Surrogate-model predictions

compound	symmetry	system	theory	energy released by the reaction B_Hf(-3) + Se_O(0) → B_Hf–Se_O(-3) [eV]
HfO2	Pca21	complex of B on the Hf site and Se in place of one O atom	ML-estimated HSE06	1.64